Surrogate-model predictions

Pm-3m ScPt(110) on P-31m CdAs2O6(10-12) was studied in ML-estimated r2SCAN+rVV10 (remark: this method failed a lab check: work of separation), where its work of separation W_sep equals 3.04 J m-2.
a SrNbO3 (010)/Li (110) stack was studied in ML-estimated r2SCAN+rVV10, where its work of separation W_sep equals 1.16 J m-2.
Within ML-estimated r2SCAN+rVV10, P4/nmm CuMnAs(001) on Fm-3m LaMg3(100) is found to have a work of separation W_sep of 2.61 J m-2.
an Au (110)/MgPdF6 (01-12) stack was studied in ML-estimated r2SCAN+rVV10 (remark: this method failed a lab check: work of separation), where its work of separation W_sep equals 0.97 J m-2.
Ru (0001) on a Mo-terminated Mo3Si (001) substrate was studied in ML-estimated r2SCAN+rVV10 (remark: this method has passed no lab check, and failed one on pairs that react), where its work of separation W_sep equals 4.43 J m-2.
a Pt3Ge (101)/BaO (100) stack was studied in ML-estimated r2SCAN+rVV10 (remark: this method failed a lab check: work of separation), where its work of separation W_sep equals 1.19 J m-2.
a Th (100)/ZrPtGe (100) stack was studied in ML-estimated r2SCAN+rVV10, where its work of separation W_sep equals 3.41 J m-2.
Within ML-estimated r2SCAN+rVV10, Ag (001) on a BaWO4 (101) substrate (remark: this method failed a lab check: a work of adhesion's change between two substrates) is found to have a work of separation W_sep of 0.49 J m-2.
a SiC2N4 (111)/Na2S (111) stack was studied in ML-estimated r2SCAN+rVV10, where its work of separation W_sep equals 1.09 J m-2.
Within ML-estimated r2SCAN+rVV10, a MgMoN2 (10-10)/InVO4 (011) stack is found to have a work of separation W_sep of 1.59 J m-2.
P42/mnm NiF2(100) on P-3m1 HfS2(0001) was studied in ML-estimated r2SCAN+rVV10, where its work of separation W_sep equals 0.28 J m-2.
Fm-3m Cu(110) on P21/m HfS3(001) was studied in ML-estimated r2SCAN+rVV10 (remark: this method failed a lab check: work of separation), where its work of separation W_sep equals 1.41 J m-2.
Within ML-estimated r2SCAN+rVV10, a RbCaF3 (110)/CsBr (110) stack is found to have a work of separation W_sep of 0.61 J m-2.
Within ML-estimated r2SCAN+rVV10, a MgB2 (0001)/ThIr5 (0001) stack is found to have a work of separation W_sep of 5.86 J m-2.
Pm-3m NbRh3(110) on Pm-3m CsPbF3(110) was studied in ML-estimated r2SCAN+rVV10 (remark: this method failed a lab check: work of separation), where its work of separation W_sep equals 1.58 J m-2.
Within ML-estimated r2SCAN+rVV10, a HfSe3 (001)/AgScO2 (01-12) stack is found to have a work of separation W_sep of 0.4 J m-2.
a RuAl (100)/NbTe4 (111) stack was studied in ML-estimated r2SCAN+rVV10, where its work of separation W_sep equals 3.76 J m-2.
Within ML-estimated r2SCAN+rVV10, P63/mmc Nb2GaC(10-10) on Cmcm BaZnOS(110) (remark: this method failed a lab check: work of separation) is found to have a work of separation W_sep of 1.87 J m-2.
a cubic GeTe (100)/CaO (100) stack was studied in ML-estimated r2SCAN+rVV10, where its work of separation W_sep equals 0.45 J m-2.
a Si (110)/WO3 (001) stack was studied in ML-estimated r2SCAN+rVV10, where its work of separation W_sep equals 1.55 J m-2.
Within ML-estimated r2SCAN+rVV10, Ce (111) on a VC (110) substrate (remark: this method has passed no lab check, and failed one on pairs that react) is found to have a work of separation W_sep of 4.45 J m-2.
Within ML-estimated r2SCAN+rVV10, P-3m1 SnS2(0001) on Cmcm CaSO4(100) is found to have a work of separation W_sep of 0.24 J m-2.
a ScPd3 (111)/Pt (100) stack was studied in ML-estimated r2SCAN+rVV10, where its work of separation W_sep equals 4.08 J m-2.
Within ML-estimated r2SCAN+rVV10, a Na3As (0001)/GaPO4 (0001) stack is found to have a work of separation W_sep of 2.71 J m-2.